Estimated by a model fitted to DFT

Within estimated r²SCAN+rVV10, I4/mmm La2O2Te(102) on Immm LiC(101) is found to have a separation work of 0.73 J/m².